{"compound": "CrFeSe", "space_group": "Pbca, no. 61", "method": "ML-r²SCAN", "remark": "without LO-TO splitting", "ω_max(Γ) [cm⁻¹]": 287}
{"compound": "Sr6YSc2As3Se18", "space_group": "P-1, no. 2", "method": "ML-r²SCAN", "bulk elastic modulus [GPa]": 39}
{"compound": "amorphous Ti23Si62Se15", "method": "ML-r2SCAN with HSE06's shift", "remark": "a learned potential made the glass; this method failed a lab check", "predicted Tauc band gap [eV]": 1.8}
{"compound": "InCuAgSn", "space_group": "Cm", "system": "(31-2) surface", "method": "ML-r²SCAN", "γ_surf [J m⁻²]": 0.6}
{"compound": "Rb2Ge2Se5", "space_group": "Cm, no. 8", "method": "ML-r2SCAN, quasi-harmonic to first order", "r²SCAN orientation-averaged coefficient of linear thermal expansion at 300 K [ppm/K]": 27}
{"compound": "amorphous Cu45Al40Si9W6 oxynitride with 5% N", "method": "ML-r2SCAN+rVV10", "remark": "a learned potential made the glass", "energy of formation from the elements [eV per atom]": -2.3}
{"compound": "Mg4Sc5S2", "space_group": "Pmmm", "system": "(001) surface", "method": "ML-r2SCAN+rVV10", "WF [eV]": 3.4}
{"compound": "amorphous Zr0.56Si0.44O2", "method": "ML-r2SCAN+rVV10", "remark": "a learned potential made the glass", "energy of formation from the elements [eV per atom]": -3.3}
{"compound": "C20H12F6O4", "space_group": "R32, no. 155", "method": "ML-r2SCAN+rVV10", "shear modulus [GPa]": 6}
{"compound": "MnTi3O6", "space_group": "I41/amd, no. 141", "method": "ML-HSE", "predicted E_g [eV]": 0.9}
{"compound": "Sc3Ag2Au", "space_group": "P-3m1, no. 164", "method": "ML-r²SCAN", "ω_p [eV]": 4.5}
{"compound": "RuAl(110) on Si2N2O(010) (sinoite structure)", "method": "ML-r2SCAN+rVV10 with HSE06 band edges", "n-type Schottky barrier height [eV]": 4.1}
{"compound": "amorphous As72Al22Mg6 oxide", "method": "ML-r²SCAN", "remark": "a learned potential made the glass", "predicted band gap including tail states [eV]": 3.4}
{"compound": "AuSb2As", "space_group": "R-3m", "method": "ML-r2SCAN+rVV10", "formation enthalpy [eV per atom]": 0.0}
{"compound": "EuY4LuB3C5", "space_group": "I4/m, no. 87", "method": "ML-r²SCAN", "resistivity ρ at 300 K [uOhm cm]": 57}
{"compound": "La3Zr9Ti8Zn12", "space_group": "P63mc, no. 186", "method": "ML-r²SCAN", "predicted E_g [eV]": 0.0}